Estimated by a model fitted to DFT

formula  symmetry  system  method  migration barrier [eV]
bulk 2H-WSe2  -  Mo_i diffusion, charge state 0  estimated hybrid DFT (HSE06)  1.49
polar orthorhombic HfO2  -  Mn_i diffusion, charge state +2  ML-estimated hybrid DFT (HSE06)  2.92
InP  F-43m  Au migration by the interstitial mechanism, zinc-blende, charge +1  ML-predicted DFT (r2SCAN)  0.67
Ru  P63/mmc  As migration by the vacancy mechanism, hcp, on Ru's site, paired with a vacancy of Ru  ML-predicted DFT (r2SCAN)  2.01
rhombohedral LaAlO3  -  Br_i diffusion, charge state +1  ML-estimated DFT (r2SCAN)  1.63
rutile TiO2  -  Ni_i diffusion, charge state +4  ML-predicted DFT (r2SCAN)  1.89
zinc-blende ZnTe  -  migration of the Se_Te–v_Te pair, charge state +2  surrogate hybrid DFT (HSE06)  1.54
zinc-blende CdTe  -  Cr_i diffusion, charge state +2  surrogate DFT (r2SCAN)  0.66
rock-salt MgO  -  migration of the C_Mg–v_Mg pair, charge state 0  ML-estimated DFT (r2SCAN)  2.86
HfSiO4  I41/amd  Mo migration by the interstitial mechanism, zircon-type, charge +3  ML-hybrid DFT (HSE06)  1.05
α-quartz GeO2  -  Pd_i diffusion, charge state +1  ML-predicted DFT (r2SCAN)  0.39
SiO2  P3221  N migration by the interstitial mechanism, α-quartz, charge +1  ML-predicted DFT (r2SCAN)  1.58
bcc W  -  migration of the Ca_W–v_W pair  ML-DFT (r2SCAN)  2.08
CaF2  Fm-3m  Au migration by the interstitial mechanism, fluorite-type, charge +3  estimated hybrid DFT (HSE06)  2.29
3C-SiC  -  Co_i diffusion, charge state +2  estimated DFT (r2SCAN)  2.42
monoclinic ZrO2  -  Na_i diffusion, charge state +1  estimated DFT (r2SCAN)  2.32